crystal, method, remark, ΔEf [eV atom⁻¹]
amorphous C72In28 oxide, ML-r²SCAN+rVV10, a learned potential made the glass, -2.06
"amorphous silicon barium zirconium oxide (Ba/(Si+Ba+Zr) = 0.28, Zr/(Si+Ba+Zr) = 0.08)", ML-r²SCAN+rVV10, a learned potential made the glass, -3.17
"amorphous Hf–Si–C–O (11 at.% Hf, 35 at.% Si, 50 at.% C and 4 at.% O, mass density 2.002 g cm⁻³)", ML-r²SCAN+rVV10, a learned potential made the glass, -0.01
amorphous In45Sn34Zn21 oxide, ML-r²SCAN+rVV10, a learned potential made the glass, -1.73
"amorphous Hf–H (42 at.% Hf and 58 at.% H, mass density 1.769 g cm⁻³)", ML-r²SCAN+rVV10, a learned potential made the glass, -0.67
"amorphous Ge–As–Te–Se (47 at.% Ge, 10 at.% As, 12 at.% Te and 31 at.% Se)", ML-r²SCAN+rVV10, a learned potential made the glass, -0.03
"amorphous Zn–C–H (62 at.% Zn, 21 at.% C and 17 at.% H, mass density 2.053 g cm⁻³)", ML-r²SCAN+rVV10, a learned potential made the glass, 0.28
amorphous C73Li27 oxide, ML-r²SCAN+rVV10, a learned potential made the glass, -2.21
"amorphous niobium tungsten zirconium oxide (W/(Nb+W+Zr) = 0.14, Zr/(Nb+W+Zr) = 0.12)", ML-r²SCAN+rVV10, a learned potential made the glass, -2.81
"amorphous Mo–Ta–B–C (46 at.% Mo, 10 at.% Ta, 31 at.% B and 13 at.% C)", ML-r2SCAN meta-GGA, a learned potential made the glass, -0.05
amorphous Si41Mo22Ta21Mg16 oxide, ML-r²SCAN+rVV10, a learned potential made the glass, -2.81
amorphous Ti–B (51 at.% Ti and 49 at.% B), ML-r2SCAN meta-GGA, a learned potential made the glass, -0.50
"amorphous tantalum lanthanum niobium oxide (La/(Ta+La+Nb) = 0.3, Nb/(Ta+La+Nb) = 0.24)", ML-r²SCAN+rVV10, a learned potential made the glass, -3.24
"Ni–Ti–Ga glass (45 at.% Ni, 30 at.% Ti and 25 at.% Ga)", ML-r2SCAN meta-GGA, a learned potential made the glass, -0.37
amorphous Co62B31Si7, ML-r2SCAN meta-GGA, a learned potential made the glass, -0.06
"amorphous niobium sodium hafnium oxide (Na/(Nb+Na+Hf) = 0.33, Hf/(Nb+Na+Hf) = 0.15)", ML-r²SCAN+rVV10, a learned potential made the glass, -2.88